# Machine-learning estimates for real and hypothetical materials (not first-principles results)

ML-HSE06 run on a-Te-Ge-Ga (25 at.% Ge and 5 at.% Ga, balance Te) (remark: a learned potential made the glass) finished: estimated gap without tail states = 1.2 eV
ML-r2SCAN run on orthorhombic CdGaNaPbSe4 in Imma, (101) facet finished: surface energy = 0.3 J/m²